{"compound": "(Gd,Zr)Ox-inserted amorphous SiO2/HfO2 (inserted cations: 50% Gd, 50% Zr)", "method": "ML-r2SCAN", "remark": "a learned potential made the glass; this method failed a lab check; the HfO2 is largely crystalline", "threshold voltage shift [V]": -0.257}
{"compound": "(Lu,Mo)Ox-inserted amorphous SiO2/HfO2 (inserted cations: 50% Lu, 50% Mo)", "method": "ML-r2SCAN", "remark": "a learned potential made the glass; this method failed a lab check; the HfO2 is largely crystalline", "threshold voltage shift [V]": -0.119}
{"compound": "SiO2/HfO2 (amorphous, dipole layer: Nb oxide)", "method": "ML-r2SCAN", "remark": "a learned potential made the glass; this method failed a lab check; the HfO2 is largely crystalline", "threshold voltage shift [V]": -0.238}
{"compound": "amorphous SiO2/HfO2 with an oxide layer of 75% Lu and 25% Sr", "method": "ML-r2SCAN", "remark": "a learned potential made the glass; this method failed a lab check; the HfO2 is largely crystalline", "threshold voltage shift [V]": -0.497}